Surrogate-model predictions

- hexagonal Ti(0001)/tetragonal CoGa3(111) stack: ML-estimated r²SCAN+rVV10 interfacial work of separation 3.79 J m⁻²
- hexagonal La(0001)/orthorhombic NiGe(101) stack: ML-estimated r²SCAN+rVV10 interfacial work of separation 3 J m⁻²